Na4Ga3Si3O12Cl (P-43n), at 300 K | ML-r²SCAN | frequency below which heat is carried (90%): 97 cm-1